# Neural-network predictions for materials that may not exist (not simulated directly)

Crystal  Symmetry  Theory  ε′(633 nm)
ZnIn2GaAgF4  R-3m  ML-r2SCAN  -2.5
PbHfMn6  P4/mmm  ML-r2SCAN  1.3
NiZn3  Pmmm  ML-r2SCAN  -2.2
Mg4Ag3Sn  R-3m  ML-r2SCAN  -22.3
ScPdNiAl  F-43m  ML-r2SCAN  -2.3
PtCoAl2  P4/mmm  ML-r2SCAN  0.9
YCu6As  P4/mmm  ML-r2SCAN  -5.4
CuIrS4  P21/c  ML-r2SCAN  7.9
BaLaPtGe  R3m  ML-r2SCAN+rVV10  -1.9
Au3Ni  P42/mnm  ML-r2SCAN  -10.6
CdTi3Se6  P6322  ML-r2SCAN  6.6
Er4Ge5Si2  P2/m  ML-r2SCAN  -3.9
YRh2Al2  P4/nmm  ML-r2SCAN  -3.4
Y2RhPt3Al4  P-4m2  ML-r2SCAN  -5.8
DyMg2Ni9  P63/mmc  ML-r2SCAN  -8.9
CaCu4Zn5  Ia-3d  ML-r2SCAN  -19.9